Approximate values: calculated results with some random noise added.

In this work, the valence offset (film less substrate) for a Ge(100)/BaHfN2(001) heterostructure at the approximate r2SCAN+rVV10 with HSE06 band edges level is 1.21 eV.
Using approximate r2SCAN+rVV10 with HSE06 band edges, we find that the valence offset (film less substrate) for a PbS(100)/MgO(100) heterostructure is 2.14 eV.
The approximate r2SCAN+rVV10 with HSE06 band edges functional places the valence offset (film less substrate) for a LaLuO3(001)/Y3Al5O12(110) heterostructure at about 0.60 eV.
The approximate r2SCAN+rVV10 with HSE06 band edges valence offset (film less substrate) for a SiO2(001) (I-42d)/RuSi(100) heterostructure is -3.26 eV.
For the valence offset (film less substrate) of a hexagonal CdSe(10-10)/GaS(0001) heterostructure, approximate r2SCAN+rVV10 with HSE06 band edges yields about -0.2 eV.
Our approximate r2SCAN+rVV10 with HSE06 band edges estimate of the valence offset (film less substrate) for a CoF2(100)/LiO(10-12) heterostructure is 0.6 eV.
Result for Pnma Sr2Si(010) on Pnma SnSe(100), approximate r2SCAN+rVV10 with HSE06 band edges level, valence offset (film less substrate): about 0.09 eV.
Checked the approximate r2SCAN+rVV10 with HSE06 band edges valence offset (film less substrate) for a Ba2ZnN2(001)/SrAs(10-10) heterostructure and got 0.1 eV.
Modelling a Mg4Ta2O9(0001)/cubic C(111) heterostructure with approximate r2SCAN+rVV10 with HSE06 band edges, one finds that the valence offset (film less substrate) is about 0.7 eV.
